Surrogate-model predictions

{"formula": "Hf3Si2(110) (P4/mbm) with a Nb3Al2C(110) (P4132) overlayer", "xc": "ML-estimated r2SCAN+rVV10", "work of separation [J/m²]": 4.5}
{"formula": "nickel germanide (001) (Pnma) with a titanium disilicide (010) (Cmcm) overlayer", "xc": "ML-estimated r2SCAN+rVV10", "work of separation [J/m²]": 2.9}
{"formula": "thallium hexachloroplatinate (100) (Fm-3m) with a trimolybdenum silicide (100) (Pm-3n) overlayer", "xc": "ML-estimated r2SCAN+rVV10", "remark": "this method failed a lab check: work of separation", "work of separation [J/m²]": 1.6}
{"formula": "calcium oxide (100) (Fm-3m) with a Ga2AsP(001) (P-4m2) [zincblende (100)] overlayer", "xc": "ML-estimated r2SCAN+rVV10", "work of separation [J/m²]": 0.8}
{"formula": "iridium trifluoride (01-12) (R-3c) with an alumina(01-12) (R-3c) overlayer", "xc": "ML-estimated r2SCAN+rVV10", "work of separation [J/m²]": 1.9}
{"formula": "pentaniobium trisilicide (100) (I4/mcm) with a Cr3C(001) (Pnma) overlayer", "xc": "ML-estimated r2SCAN+rVV10", "work of separation [J/m²]": 5.1}
{"formula": "barium titanate (210) (P4mm) with a chromium(110) (Im-3m) overlayer", "xc": "ML-estimated r2SCAN+rVV10", "remark": "this method failed a lab check: work of separation", "work of separation [J/m²]": 2.2}
{"formula": "ZrGeTe4(010) (Cmc21) with a mercury polonide (110) (Fm-3m) overlayer", "xc": "ML-estimated r2SCAN+rVV10", "remark": "this method failed a lab check: work of separation", "work of separation [J/m²]": 0.4}
{"formula": "niobium(110) deposited on Zr-terminated zirconium diboride (0001)", "xc": "ML-estimated r2SCAN+rVV10", "remark": "this method has passed no lab check, and failed one on pairs that react", "work of separation [J/m²]": 4.3}
{"formula": "rhodium(001) deposited on lithium chloride (110)", "xc": "ML-estimated r2SCAN+rVV10", "remark": "this method failed a lab check: a work of adhesion's change between two substrates", "work of separation [J/m²]": 0.8}
{"formula": "rhodium(100) (Fm-3m) with a LuRh2(110) (Fd-3m) overlayer", "xc": "ML-estimated r2SCAN+rVV10", "work of separation [J/m²]": 4.2}
{"formula": "vanadium(110) deposited on lithium oxide (110)", "xc": "ML-estimated r2SCAN+rVV10", "remark": "this method failed a lab check: a work of adhesion's change between two substrates", "work of separation [J/m²]": 1.6}